Neural-network predictions for materials that may not exist (not calculations).

formula & symmetry & case & theory & remark & result \\
\hline
SrCd2Sb2 & P-3m1, #164 & strontium-on-cadmium antisite defect (Sr_Cd), in the growth that favours it most & ML-r2SCAN+rVV10 with HSE06 band edges & further charges may be stable & formation energy ΔE_f with the Fermi level at the center of the bandgap 1.0 eV \\
CuGaTe2 (copper gallium telluride) & I-42d, #122 & praseodymium replacing gallium (Pr_Ga), in the growth that favours it most & ML-r2SCAN+rVV10 with HSE06 band edges & further charges may be stable & formation energy ΔE_f with the Fermi level at the center of the bandgap 2.0 eV \\
Sr3Ge4Te & Pnma, #62 & tellurium vacancy (V_Te) & an ML model of the study of a defect (r2SCAN+rVV10, against HSE06's band edges) & further charges may be stable & defect formation energy for a midgap Fermi level, minimized over the allowed atomic chemical potentials 1.4 eV \\
LiZnPS4 (lithium zinc thiophosphate) & Pna2_1, #33 & lithium-on-zinc antisite defect (Li_Zn), in the growth that favours it most & ML-r2SCAN with HSE06 band edges & further charges may be stable & formation energy ΔE_f with the Fermi level at the center of the bandgap -0.2 eV \\
Sr6SeS5 & C2/m, #12 & silver in an interstitial position (Ag_i), in the growth that favours it most & ML-r2SCAN+rVV10 with HSE06 band edges & further charges may be stable & formation energy ΔE_f with the Fermi level at the center of the bandgap 1.9 eV \\
triclinic CaGe2O5 & - & aluminum replacing germanium (Al_Ge), in the growth that favours it most & ML-r2SCAN with HSE06 band edges & further charges may be stable & formation energy ΔE_f with the Fermi level at the center of the bandgap 0.6 eV \\
MgSiN2 (magnesium silicon nitride) & R-3m, #166 & fluorine in an interstitial position (F_i) & an ML model of the study of a defect (r2SCAN, against HSE06's band edges) & further charges may be stable & defect formation energy for a midgap Fermi level, minimized over the allowed atomic chemical potentials 6.7 eV \\
InAl3Te6 & P1 & Te on Al's site, in the growth that favours it most & ML-r2SCAN with HSE06 band edges & further charges may be stable & formation energy ΔE_f with the Fermi level at the center of the bandgap 1.3 eV \\
Bi2S2Se & R-3m & interstitial Mn & an ML model of the study of a defect (r2SCAN+rVV10, against HSE06's band edges) & further charges may be stable & defect formation energy for a midgap Fermi level, minimized over the allowed atomic chemical potentials -0.3 eV \\
B (boron) & R-3m, #166 & fluorine in an interstitial position (F_i), in the growth that favours it most & ML-r2SCAN with HSE06 band edges & further charges may be stable & formation energy ΔE_f with the Fermi level at the center of the bandgap 3.4 eV \\
chalcopyrite copper aluminum ditelluride & - & fluorine replacing tellurium (F_Te), in the growth that favours it most & ML-r2SCAN+rVV10 with HSE06 band edges & further charges may be stable & formation energy ΔE_f with the Fermi level at the center of the bandgap 2.7 eV \\
GaAl2Sb3 & Imm2, #44 & hydrogen in an interstitial position (H_i) & an ML model of the study of a defect (r2SCAN+rVV10, against HSE06's band edges) & further charges may be stable & defect formation energy for a midgap Fermi level, minimized over the allowed atomic chemical potentials 1.7 eV \\
Ba3Ga2Te4 & P-3m1 & Te vacancy & an ML model of the study of a defect (r2SCAN+rVV10, against HSE06's band edges) & further charges may be stable & defect formation energy for a midgap Fermi level, minimized over the allowed atomic chemical potentials 2.2 eV \\
freieslebenite (AgPbSbS3) & - & yttrium replacing sulfur (Y_S), in the growth that favours it most & ML-r2SCAN with HSE06 band edges & further charges may be stable & formation energy ΔE_f with the Fermi level at the center of the bandgap 3.1 eV \\
Cd4BeSe5 & I-4, #82 & germanium replacing selenium (Ge_Se), in the growth that favours it most & ML-r2SCAN+rVV10 with HSE06 band edges & further charges may be stable & formation energy ΔE_f with the Fermi level at the center of the bandgap 2.0 eV \\
orthorhombic scandium molybdate & - & iodine replacing oxygen (I_O), in the growth that favours it most & ML-r2SCAN with HSE06 band edges & further charges may be stable & formation energy ΔE_f with the Fermi level at the center of the bandgap 0.9 eV \\
SrIn3BiO7 & P-1, #2 & oxygen vacancy (V_O) & an ML model of the study of a defect (r2SCAN, against HSE06's band edges) & further charges may be stable & defect formation energy for a midgap Fermi level, minimized over the allowed atomic chemical potentials 0.8 eV \\
AgCu2NbSe4 & P-42m & interstitial H & an ML model of the study of a defect (r2SCAN, against HSE06's band edges) & further charges may be stable & defect formation energy for a midgap Fermi level, minimized over the allowed atomic chemical potentials 2.1 eV \\
Sc2TiO5 & P2_1/c, #14 & iridium replacing titanium (Ir_Ti), in the growth that favours it most & ML-r2SCAN with HSE06 band edges & further charges may be stable & formation energy ΔE_f with the Fermi level at the center of the bandgap 1.0 eV \\
Y2W3O12 (yttrium tungstate) & Pbcn, #60 & zirconium replacing yttrium (Zr_Y), in the growth that favours it most & ML-r2SCAN with HSE06 band edges & further charges may be stable & formation energy ΔE_f with the Fermi level at the center of the bandgap -0.1 eV \\
Sr3As4 & Fdd2, #43 & germanium replacing arsenic (Ge_As), in the growth that favours it most & ML-r2SCAN+rVV10 with HSE06 band edges & further charges may be stable & formation energy ΔE_f with the Fermi level at the center of the bandgap 1.0 eV \\
Na8Bi4SbP3S16 & P-1, #2 & gallium replacing antimony (Ga_Sb), in the growth that favours it most & ML-r2SCAN with HSE06 band edges & further charges may be stable & formation energy ΔE_f with the Fermi level at the center of the bandgap 0.7 eV \\
BePo (beryllium polonide) & F-43m, #216 & hydrogen in an interstitial position (H_i) & an ML model of the study of a defect (r2SCAN+rVV10, against HSE06's band edges) & further charges may be stable & defect formation energy for a midgap Fermi level, minimized over the allowed atomic chemical potentials 1.4 eV \\
PdSi64 & P-43m, #215 & hydrogen in an interstitial position (H_i) & an ML model of the study of a defect (r2SCAN, against HSE06's band edges) & further charges may be stable & defect formation energy for a midgap Fermi level, minimized over the allowed atomic chemical potentials 1.5 eV \\